Surrogate-model predictions

Crystal & Space group & Case & Theory & Long-range migration barrier [eV] \\
\hline
Ge & Fd-3m & Pd migration by the interstitial mechanism, diamond-cubic, charge +1 & ML-r2SCAN & 0.11 \\